Surrogate-model predictions

Calculations on Pt(111) grown on NbTe$_{4}$(110) with estimated r2SCAN+rVV10 yield an ideal work of separation of 1.62 J m-2.
With estimated r2SCAN+rVV10, we obtain for V$_{3}$B$_{2}$(100) grown on LiBr(110) (remark: this method failed a lab check: work of separation) an ideal work of separation of 1.24 J m-2.
Calculations on PtGe(001) grown on Ti$_{2}$O(10$\bar{1}$0) with estimated r2SCAN+rVV10 yield an ideal work of separation of 3.9 J m-2.
Calculations on NdPt$_{2}$(110) grown on Mo$_{5}$Si$_{3}$(110) with estimated r2SCAN+rVV10 yield an ideal work of separation of 3.69 J m-2.
With estimated r2SCAN+rVV10, we obtain for PrHg(111) grown on TiB$_{2}$(0001) an ideal work of separation of 3.56 J m-2.
With estimated r2SCAN+rVV10, we obtain for Cu(111) grown on ZrNi$_{3}$(0001) an ideal work of separation of 3.69 J m-2.
Calculations on Mn$_{5}$Ge$_{3}$(10$\bar{1}$0) grown on Al(111) with estimated r2SCAN+rVV10 yield an ideal work of separation of 2.15 J m-2.
With estimated r2SCAN+rVV10, we obtain for ZrIr$_{3}$(111) grown on hexagonal Co(0001) an ideal work of separation of 4.4 J m-2.